# Machine-learning estimates (not calculations)

AlSb0.75As0.25/In0.5625Ga0.4375P0.5625Sb0.4375 heterojunction grown on AlAs0.25Sb0.75(001) by ML-HSE06 + SOC (remark: this method failed a lab check) -> valence band step from In0.5625Ga0.4375P0.5625Sb0.4375 to AlAs0.25Sb0.75 -0.14 eV
C8 Co5 Hf4 K1 Sb2 (R-3m) by ML-r2SCAN -> estimated bandgap 0.00 eV
Au1 Cl3 La4 (I4/mmm), (103) facet by ML-r²SCAN+rVV10 -> electron work function 2.60 eV
Ag1 B1 Bi6 Se7 Te4 (P1) by ML-r2SCAN -> shear modulus 12.0 GPa
ScSi/CdTe(001) contact by ML-r2SCAN -> interfacial energy σ -0.02 J/m²
Fe5 Sn7 (C2/m), (40-1) facet by ML-r2SCAN -> surface energy 0.80 J/m²
ordered Ba0.5Sr0.5Ag2 (P6/mmm) by ML-r2SCAN -> shear modulus 16.5 GPa
Sb2 Sn1 Zn1 (P-3c1) by ML-r²SCAN+rVV10 -> bulk modulus B0 50.6 GPa